Approximate values: calculated results with some random noise added.

If approximate r2SCAN (VASP, unrelaxed, k points: 2) is used for P for Si in plane 2 (site 2, with 4 Si as neighbours) at a contact of amorphous Ni0.50Si0.50 on Si, sample 2, the resulting impurity segregation energy from the bulk is -0.68 eV.
Our approximate r2SCAN estimate of the energy on the Ga site in the first atomic layer of GaN relative to the main interface site for Al- or Ga-site Mn at the Al₀.₂₅Ga₀.₇₅N-on-GaN(0001) interface (2.85×10¹⁴ per cm²) is about 0.01 eV.
For reference, the approximate HSE06 interface segregation energy with respect to a bulk-like site in AlAs for Al- or Ga-site Ge at the AlAs-on-GaAs(001) interface (1.56×10¹⁴ per cm²) is -0.03 eV.
Property: conduction band lineup (GaP measured from Al₀.₁₂₅Ga₀.₈₇₅As₀.₆₂₅P₀.₃₇₅); system: the interface of Al₀.₁₂₅Ga₀.₈₇₅As₀.₆₂₅P₀.₃₇₅ with GaP, pseudomorphic on GaP(001); approximate HSE06+SOC value: about 0.19 eV.
